Surrogate-model predictions

We ran ML-estimated r²SCAN+rVV10 on tetragonal V₈N(100) on a TiO₂(100) [P4₂/mnm] substrate (remark: this method failed a lab check: work of separation) and found that its ideal work of separation is 2.8 J/m2. When tetragonal ZrSiS(001) on an orthorhombic SrZrO₃(010) substrate is calculated with ML-estimated r²SCAN+rVV10 (remark: this method failed a lab check: work of separation), the ideal work of separation is 0.7 J/m2. When rhombohedral LiPb(011̄2) on a cubic GaAs(110) substrate is calculated with ML-estimated r²SCAN+rVV10 (remark: this method failed a lab check: work of separation), the ideal work of separation is 0.6 J/m2. We ran ML-estimated r²SCAN+rVV10 on cubic CdF₂(111) on a corundum-type Mg₄Nb₂O₉(0001) substrate and found that its ideal work of separation is 1 J/m2.